| crystal | space group | method | result |
|---|---|---|---|
| HfAl4C4 | P-6m2, hexagonal | ML-r2SCAN, quasi-harmonic to first order | direction-averaged linear expansion coefficient α_L(300 K) computed with the r2SCAN functional 5.8 ×10⁻⁶ K⁻¹ |
| Fe2MnSi | Fm-3m, cubic | ML-r2SCAN, quasi-harmonic to first order | direction-averaged linear expansion coefficient α_L(300 K) computed with the r2SCAN functional 9.3 ×10⁻⁶ K⁻¹ |
| CaNdAl3O7 | Cmm2, orthorhombic | ML-r2SCAN, quasi-harmonic to first order | direction-averaged linear expansion coefficient α_L(300 K) computed with the r2SCAN functional 7.4 ×10⁻⁶ K⁻¹ |
| Ca5Mg3CuGe5 | P4/nmm, tetragonal | ML-r2SCAN, quasi-harmonic to first order | direction-averaged linear expansion coefficient α_L(300 K) computed with the r2SCAN functional 15.9 ×10⁻⁶ K⁻¹ |
| ordered Ga0.5Al1.5Si | Pbcn, orthorhombic | ML-r²SCAN | average linear thermal expansion coefficient at 300 K 14.3 ×10⁻⁶ K⁻¹ |
| Zr17Si18 | I4122, tetragonal | ML-r2SCAN, quasi-harmonic to first order | direction-averaged linear expansion coefficient α_L(300 K) computed with the r2SCAN functional 8.1 ×10⁻⁶ K⁻¹ |
| BaV2O6 (barium metavanadate) | Pmc21, orthorhombic | ML-r2SCAN+U | average linear thermal expansion coefficient at 300 K 13.3 ×10⁻⁶ K⁻¹ |
| Ba5Zn3 | Cm, monoclinic | ML-r2SCAN+rVV10, quasi-harmonic to first order | direction-averaged linear expansion coefficient α_L(300 K) computed with the r2SCAN functional 19.4 ×10⁻⁶ K⁻¹ |
| HfZr6Ta2TiZn3Pd3 | P-6m2, hexagonal | ML-r2SCAN, quasi-harmonic to first order | direction-averaged linear expansion coefficient α_L(300 K) computed with the r2SCAN functional 8.7 ×10⁻⁶ K⁻¹ |
| SrMnO3 (strontium manganese trioxide) | R-3m, rhombohedral | ML-r²SCAN | average linear thermal expansion coefficient at 300 K 10.7 ×10⁻⁶ K⁻¹ |
| Zn4MnSe5 | Ia-3d, cubic | ML-r2SCAN, quasi-harmonic to first order | direction-averaged linear expansion coefficient α_L(300 K) computed with the r2SCAN functional 8.1 ×10⁻⁶ K⁻¹ |
| KSr2BiF8 | I4/mmm | ML-r2SCAN, quasi-harmonic to first order | direction-averaged linear expansion coefficient α_L(300 K) computed with the r2SCAN functional 20.6 ×10⁻⁶ K⁻¹ |
| ScSb(BO3)2 | R-3, rhombohedral | ML-r²SCAN | average linear thermal expansion coefficient at 300 K 6.3 ×10⁻⁶ K⁻¹ |
| Mg9Ge2S8 | P4122, tetragonal | ML-r2SCAN+rVV10, quasi-harmonic to first order | direction-averaged linear expansion coefficient α_L(300 K) computed with the r2SCAN functional 10.9 ×10⁻⁶ K⁻¹ |
| CaSc2Se4 | Cmcm, orthorhombic | ML-r2SCAN+rVV10 | average linear thermal expansion coefficient at 300 K 12.3 ×10⁻⁶ K⁻¹ |
| Hf6Sc3Cr3C8 | P-3m1, trigonal | ML-r²SCAN | average linear thermal expansion coefficient at 300 K 6.0 ×10⁻⁶ K⁻¹ |